Estimates for ideal, clean interfaces

| Compound | Functional | Work of separation per unit area [J/m²] |
|---|---|---|
| hexagonal YCu<sub>5</sub>(11-21)/cubic LaSn<sub>3</sub>(110) interface | ML-r2SCAN+rVV10 | 2.23 |